Surrogate-model predictions for materials that may not exist.

Calculations on Sm5Tl3Sb4Pd6Ru2 (space group Cm) with ML-r²SCAN yield a ρ_0λ along the best axis of 23.8 ×10⁻¹⁶ Ω m².

With ML-r²SCAN, we obtain for WBaLaSi (space group #38) a ρ_0λ along the best axis of 22.2 ×10⁻¹⁶ Ω m².